ML-r2SCAN predicts that monoclinic ScAlZnTe4Pd4 (C2/m) has a plasma frequency of 1.76 eV. ML-r2SCAN predicts that rhombohedral UGa2C (R-3m) has a plasma frequency of 2.46 eV.